Values estimated by a neural network for possibly hypothetical materials:

When monoclinic La$_{6}$RhAs$_{2}$Se$_{3}$ in C2/m, monoclinic is calculated with ML-r2SCAN+rVV10, the shear modulus is 35.3 GPa.
When the interface between Ru$_{2}$B$_{3}$ and CdTe(110) is calculated with ML-r²SCAN, the interface energy is 1.32 J/m².
We ran ML-r²SCAN on the (10-12) surface plane of trigonal BaZrSb$_{2}$O$_{6}$ in P-3m1, trigonal and found that its ionization energy is 5.42 eV.
When a lithium-on-magnesium substitution in monoclinic Ca$_{5}$MgTe$_{6}$ in C2/m, monoclinic is calculated with ML-DD-RSH-CAM (remark: further charges may be stable), the transition level above valence band (0/-1) is 0.04 eV.
When monoclinic Sn$_{3}$Te$_{2}$Se in C2/c, monoclinic is calculated with ML-r2SCAN+rVV10, the plasma frequency is 1.09 eV.
When ZnWO$_{4}$(110) (P2/c) deposited on BaO$_{2}$(001) (I4/mmm) is calculated with ML-r2SCAN+rVV10 (remark: this method failed a lab check), the work of separation is 0.53 J/m².
When monoclinic Zn$_{18}$In$_{2}$Ir$_{6}$Pd in Cm, monoclinic is calculated with ML-r²SCAN, the formation energy is -0.24 eV/atom.
We ran ML-r2SCAN+rVV10 on Ti$_{5}$Si$_{3}$(10-11) (P6$_{3}$/mcm) deposited on PbSe(110) (Fm-3m), lattice match 3 (remark: this method failed a lab check) and found that its work of separation is 2.08 J/m².
We ran ML-r²SCAN on tetragonal BaZnAsF in P4/nmm, tetragonal and found that its mean linear thermal expansion at 300 K is 16.2 ppm/K.
We ran ML-r²SCAN on rhombohedral CaGeTe$_{2}$ in R-3m, rhombohedral and found that its hole mass is 0.57 m_e.
We ran ML-r2SCAN+rVV10 with HSE06 band edges on Pnma BiCuS2(001) on Fd-3m MgAl2O4(100), fit 4 and found that its valence offset (film less substrate) is 3.01 eV.
When largely disordered HfY/amorphous Al$_{2}$O$_{3}$ is calculated with ML-r²SCAN (remark: a learned potential made the glass), the unrelaxed work of separation is 4.53 J/m².